Task: estimate the ML-r2SCAN with hybrid band edges result for GaN covered by amorphous Hf$_x$Si$_{1-x}$O$_2$ (x = 0.9) (remark: a learned potential made the glass; this method failed a lab check).
Answer: electron injection barrier 2.10 eV

Task: estimate the ML-r2SCAN result for InBiSb$_3$Pt$_3$ [Pm, #6].
Answer: estimated E$_{gap}$ 0.00 eV

Q: What does ML-r2SCAN give for a neutral missing O atom in MgZnSnO$_4$ [P4$_1$22, #91] (O-rich growth conditions)?
A: The E$_f$ is 4.59 eV.

Task: estimate the ML-r2SCAN result for Ba$_4$Sr$_{11}$SnTe$_{14}$Pt$_2$ [P3m1, #156].
Answer: elastic shear modulus 19.6 GPa

Q: What does ML-r2SCAN give for a (01$\bar{1}$2) slab of K$_6$OAl$_2$ [R$\bar{3}$m, #166]?
A: The E$_{vac}$ − E$_F$ is 2.13 eV.

Task: estimate the ML-r2SCAN+rVV10 result for a (100) slab of Na$_2$ZnSiSe$_4$ [P4/nbm, #125].
Answer: surface formation energy 0.33 J/m2

Q: What does ML-r2SCAN+rVV10 give for monolayer InSe on Mo(111)?
A: The unrelaxed work of separation W$_{sep}$ is 4.24 J/m2.

Task: estimate the ML-HSE06 result for a (110) slab of MgBe$_8$P$_6$ [P2/c, #13] (from the bulk band edges).
Answer: E$_{vac}$ − E$_{VBM}$ 4.97 eV

Q: What does ML-r2SCAN give for BaSr$_2$Ca$_6$O$_9$ [Pnma, #62]?
A: The static k value is 18.8.

Q: What does ML-HSE06 with spin–orbit coupling give for the GaAs$_{1-x}$Sb$_x$ (x = 0.75)–AlAs$_{1-x}$P$_x$ (x = 0.5625) heterointerface, coherently strained to (001)-oriented GaAs$_{0.9375}$Sb$_{0.0625}$ (remark: this method failed a lab check)?
A: The conduction-band edge of AlAs$_{0.4375}$P$_{0.5625}$ above that of GaAs$_{0.25}$Sb$_{0.75}$ is -0.39 eV.

Q: What does ML-r2SCAN give for ordered CdGeAs$_{0.5}$P$_{1.5}$ [C2, #5]?
A: The κ$_L$ (avg., isotopically pure, 300 K, r2SCAN-BTE) is 10.9 W m⁻¹ K⁻¹.

Q: What does ML-r2SCAN give for a neutral missing N atom in UTi$_2$N$_4$ [Cmcm, #63] (N-rich growth conditions)?
A: The E$_f$ is 2.51 eV.

Task: estimate the ML-r2SCAN+rVV10 result for a (310) slab of GaB$_2$N$_3$ [Cmc2$_1$, #36].
Answer: E$_{vac}$ − E$_{VBM}$ 6.25 eV

Task: estimate the ML-HSE06 with spin–orbit coupling result for the In$_x$Ga$_{1-x}$P (x = 0.1875)–In$_x$Ga$_{1-x}$P (x = 0.5) heterointerface, coherently strained to (110)-oriented Ge (remark: this method failed a lab check).
Answer: conduction-band edge of In$_{0.5}$Ga$_{0.5}$P above that of In$_{0.1875}$Ga$_{0.8125}$P -0.04 eV

Task: estimate the ML-r2SCAN result for TlBi$_2$O$_4$Cl [P4/mmm, #123] (temperature: 300 K).
Answer: lattice thermal conductivity κ$_{pure}$ of isotopically pure material 4.5 W m⁻¹ K⁻¹

Q: What does ML-r2SCAN with HSE06 band edges give for Rh$_2$Si deposited on GaN(10$\bar{1}$0) (remark: this method failed a lab check)?
A: The Schottky barrier Φ$_n$ is 1.16 eV.

Q: What does ML-r2SCAN+rVV10 give for LaNb(PO$_4$)$_2$(SO$_4$) [Cc, #9]?
A: The incompressibility is 59 GPa.

Task: estimate the ML-r2SCAN result for Eu$_4$OBr$_6$ [P6$_3$mc, #186] (temperature: 300).
Answer: κ$_L$ (avg., isotopically pure, 300 K, r2SCAN-BTE) 0.58 W m⁻¹ K⁻¹

Q: What does ML-r2SCAN give for a (01$\bar{1}$) slab of ordered In$_{0.25}$Ga$_{1.75}$O$_3$ [P$\bar{1}$, #2] (from the bulk band edges)?
A: The E$_{vac}$ − E$_{VBM}$ is 7.91 eV.

Task: estimate the ML-RPBE result for a (111) slab of HfFeIr$_2$ [P4/mmm, #123].
Answer: ΔE_H (RPBE) -0.63 eV

Task: estimate the ML-r2SCAN result for amorphous Mg57Si26Cu17 oxynitride with 33% N (remark: a learned potential made the glass).
Answer: static k value 10.3

Task: estimate the ML-r2SCAN result for SiAlTaO$_x$N$_y$ glass (Si:Al:Ta = 65:20:15, O:N = 67:33) (remark: a learned potential made the glass).
Answer: E$_{form}$ -2.24 eV/atom

Q: What does ML-r2SCAN give for an amorphous SiO$_2$/HfO$_2$ gate stack with 50% Ca–50% Ti oxide dipole layer (remark: a learned potential made the glass; this method failed a lab check; the HfO2 is largely crystalline)?
A: The threshold voltage shift is -0.442 V.

Task: estimate the ML-r2SCAN result for the SmPd2Ge (100) surface [Pnma].
Answer: E$_{vac}$ − E$_F$ 2.77 eV

Task: estimate the ML-r2SCAN result for Na$_2$AlBO$_4$ [I$\bar{4}$, #82] (temperature: 300).
Answer: κ$_L$ (avg., isotopically pure, 300 K, r2SCAN-BTE) 6.8 W m⁻¹ K⁻¹

Q: What does ML-r2SCAN give for the (110) surface of Na3Au2As3 [Cmcm]?
A: The E$_{vac}$ − E$_F$ is 3.43 eV.

Q: What does ML-r2SCAN give for a neutral missing Al atom in BaCa$_6$Al$_5$Ag$_9$ [P$\bar{6}$m2, #187] (Al-rich growth conditions)?
A: The E$_f$ is 1.22 eV.

Q: What does ML-HSE06 give for the (201) surface of CuAl2O4 [Pmmn] (from the bulk band edges)?
A: The E$_{vac}$ − E$_{VBM}$ is 7.37 eV.

Q: What does ML-r2SCAN+rVV10 with HSE06 band edges give for monolayer α-In2Se3 (tetrahedral In down) on Zn(10-10) (remark: this method failed a lab check)?
A: The Schottky barrier Φ$_n$ is 0.24 eV.

Q: What does ML-r2SCAN give for Sr$_2$BeSi$_4$Bi$_4$O$_{17}$ [P2$_1$/m, #11]?
A: The κ$_L$ (avg., isotopically pure, 300 K, r2SCAN-BTE) is 1.47 W m⁻¹ K⁻¹.

Q: What does ML-r2SCAN+rVV10 give for amorphous Sb32As11P57 (remark: a learned potential made the glass)?
A: The E$_{form}$ is 0.14 eV/atom.

Task: estimate the ML-r2SCAN+rVV10 result for Si–N–H glass (40 at.% Si, 35 at.% N and 25 at.% H, mass density 2.403 g cm⁻³) (remark: a learned potential made the glass).
Answer: Young's modulus of elasticity 134 GPa